Properties predicted by machine learning for known or invented materials.

ML-r²SCAN+rVV10 run on orthorhombic AgNi2Y4Te2 (space group Cmcm, orthorhombic) finished: shear modulus = 32.5 GPa
ML-r2SCAN run on NiInGaO4 (space group Cmcm), Ga and Ni on each other's sites, charge: 0 finished: energy to exchange two nearby atoms = 0.94 eV
ML-r2SCAN run on orthorhombic V10SrO15 (010) (space group Cmce, orthorhombic) finished: ionization potential = 3.86 eV
ML-r2SCAN run on trigonal InPd3Zr2 (space group P-3m1, trigonal) finished: plasma frequency = 2.93 eV
ML-HSE06+SOC run on Si1−xGex (x = 0.96875)/Au1−xSnx (x = 0.71875), (001) orientation, at the in-plane lattice constant of Si0.75Ge0.25 (remark: this method failed a lab check) finished: electron barrier from the first layer into the second = -0.22 eV
ML-r2SCAN run on KLi2(SO4)2(OH)2 (space group C2/m), (20-3) surface, from the bulk band edges finished: ionization potential = 7.67 eV
ML-r²SCAN+rVV10 run on glassy Si-N-H (18 at.% N and 13 at.% H, balance Si, 2.004 g/cc) (remark: a learned potential made the glass) finished: Young's modulus = 85 GPa
ML-r²SCAN+U run on Tl2UF6 (space group P-62m), at 300 K finished: isotopically pure lattice thermal conductivity = 0.96 W/(m K)
ML-r²SCAN+rVV10 run on monoclinic AlTeI (space group C2/m, monoclinic), temperature: 300 finished: mean lattice thermal conductivity with one isotope of each element at 300 K by the Boltzmann equation in r2SCAN = 1.58 W/(m K)
ML-r²SCAN+rVV10 run on Tl(0001) in contact with CuAl2-type Ta2Si(101) (remark: this method failed a lab check) finished: work of separation = 1.86 J/m²
ML-r²SCAN with hybrid band edges run on amorphous Zn0.9Hf0.1O1.1/Si3Ge heterojunction (remark: a learned potential made the glass; this method failed a lab check) finished: electron barrier = -0.41 eV
ML-r²SCAN+rVV10 with HSE06 band edges run on monolayer GaTe on PdTe2 (remark: this method failed a lab check) finished: electron barrier = 1.03 eV
ML-r²SCAN+rVV10 run on glassy Ge0.5Te0.17Se0.21S0.12 (remark: a learned potential made the glass) finished: Young's modulus = 31.0 GPa
ML-r²SCAN+rVV10 with HSE06 band edges run on bcc K(110) deposited on cubic ZrO2(111) (remark: this method failed a lab check) finished: electron barrier = 0.17 eV
ML-r2SCAN run on trigonal IrTeCl2 (space group P31m, trigonal) finished: mean electron mass = 1.67 electron masses
ML-r²SCAN+rVV10 with HSE06 band edges run on half-Heusler YNiSb(110)/rhombohedral Cs2O(0001) stack finished: valence offset (film less substrate) = 0.47 eV